Estimates for ideal, clean interfaces

ML-estimated r2SCAN+rVV10 gives P63/mmc Ta3AlC2(0001) on Fm-3m HfN(100) a work of interfacial separation of 2.91 J/m².

ML-estimated r2SCAN+rVV10 gives the ZrTe$_3$(001) [P2$_1$/m]/FeAl$_6$(111) [Cmcm] interface a work of interfacial separation of 0.78 J/m².

ML-estimated r2SCAN+rVV10 predicts that the InTe(100) [Fm-3m]/Ca$_4$Bi$_2$O(001) [I4/mmm] interface (remark: this method failed a lab check: work of separation) has a work of interfacial separation of 0.48 J/m².

ML-estimated r2SCAN+rVV10 gives Mg(0001) on VN(110) (rock salt structure) (remark: this method has passed no lab check, and failed one on pairs that react) a work of separation (WoS) of 2.43 J/m².

ML-estimated r2SCAN+rVV10 gives the HfTe$_2$(0001) [P-3m1]/Pb(111) [Fm-3m] interface a work of interfacial separation of 0.49 J/m².

ML-estimated r2SCAN+rVV10 predicts that the W$_2$C(101) [Pbcn]/Li$_2$S(111) [Fm-3m] interface (remark: this method failed a lab check: work of separation) has a work of interfacial separation of 1.45 J/m².

ML-estimated r2SCAN+rVV10 predicts that the Sb(01-15) [R-3m]/Pt$_3$Ge(211) [I4/mcm] interface has a work of interfacial separation of 1.76 J/m².

ML-estimated r2SCAN+rVV10 predicts that the YbHg(100) [Pm-3m]/WP$_2$(010) [Cmc2$_1$] interface has a work of interfacial separation of 2.62 J/m².

ML-estimated r2SCAN+rVV10 gives the NbSi$_2$(0001) [P6$_2$22]/Nb$_4$AlC$_3$(0001) [P6$_3$/mmc] interface a work of interfacial separation of 4.71 J/m².

ML-estimated r2SCAN+rVV10 predicts that the LaGaO$_3$(110) [Pnma]/Rb$_2$Se(111) [Fm-3m] interface has a work of interfacial separation of 0.78 J/m².

ML-estimated r2SCAN+rVV10 gives the Na$_2$HgO$_2$(001) [I4/mmm]/ScAuSn(100) [F-43m] interface a work of interfacial separation of 0.55 J/m².

ML-estimated r2SCAN+rVV10 predicts that the NiAl(110) [Pm-3m]/LaCuOSe(100) [P4/nmm] interface (remark: this method failed a lab check: work of separation) has a work of interfacial separation of 1.55 J/m².

ML-estimated r2SCAN+rVV10 predicts that the MgGeAs$_2$(110) [I-42d]/Ge(111) [Fd-3m] interface has a work of interfacial separation of 1.33 J/m².

ML-estimated r2SCAN+rVV10 predicts that the Nb$_2$GaC(0001) [P6$_3$/mmc]/PbSb$_2$O$_6$(10-12) [P-31m] interface (remark: this method failed a lab check: work of separation) has a work of interfacial separation of 3.75 J/m².

ML-estimated r2SCAN+rVV10 gives the YNi$_2$(111) [Fd-3m]/PdAs$_2$(100) [Pa-3] interface a work of interfacial separation of 3.06 J/m².

ML-estimated r2SCAN+rVV10 gives the CoSn(20-21) [P6/mmm]/TiSe$_2$(0001) [P-3m1] interface a work of interfacial separation of 0.84 J/m².